Estimated by a model fitted to DFT

Compound & Space group & Case & Theory & Remark & Result \\
\hline
monoclinic HfO2 & - & S_O-Co_i complex & ML-estimated HSE06 & shallow levels aren't counted & transition level below conduction band (+8/+7) 5.2 eV \\
h-BN & - & Ca on B's site next to interstitial Be & estimated HSE06 & shallow levels aren't counted & E_C − ε(+1/-1) 0.73 eV \\
beta-Si3N4 & - & Sc at a site normally held by Si as a nearest neighbour of Zn at a site normally held by Si & estimated HSE06 & shallow levels aren't counted & -2/-3 level below the conduction band minimum 3.33 eV \\
zinc-blende GaAs & - & C substituting for Ga as a nearest neighbour of one Ga atom in an interstitial position & ML-estimated HSE06 & shallow levels aren't counted & E_C − ε(+2/0) 0.64 eV \\
wurtzite GaN & - & Cu at a site normally held by Ga adjacent to the Li_Ga substitutional defect & ML-HSE06 & shallow levels aren't counted & transition level below conduction band (-2/-3) 1.4 eV \\
CaF2 & Fm-3m & C_F-Ga_Ca complex & ML-predicted HSE06 & shallow levels aren't counted & depth of the +4/+2 level below the CBM 5.78 eV \\
cubic In2O3 & - & Ti at a site normally held by In next to Ca on the In sublattice & ML-estimated HSE06 & shallow levels aren't counted & +2/+1 transition level relative to the CBM (downward) 2.5 eV \\
zinc-blende SiGe & - & complex of substitutional N on the Ge sublattice and a Fe atom at an interstitial site, an ordered alloy & ML-predicted HSE06 & shallow levels aren't counted & ε(0/-1) measured down from the conduction band edge 0.23 eV \\
bulk 2H-WS2 & - & nearest-neighbor pair of a Fe_W substitution and beryllium in place of one tungsten atom & ML-estimated HSE06 & shallow levels aren't counted & distance of the -1/-2 level below the conduction band 0.73 eV \\
diamond cubic Si & Fd-3m & P_Si-C_i pair & ML-estimated HSE06 & shallow levels aren't counted & 0/-1 thermodynamic level below the CBM 0.25 eV \\
bixbyite Y2O3 & - & Si at a site normally held by Y directly beside Ba substituting for Y & estimated HSE06 & shallow levels aren't counted & energy of the +2/+1 transition below the conduction band bottom 5.17 eV \\
m-ZrO2 & - & Be-on-Zr substitution and Be occupying one Zr site on neighbouring sites & ML-HSE06 & shallow levels aren't counted & ε(0/-1) measured down from the conduction band edge 3.46 eV \\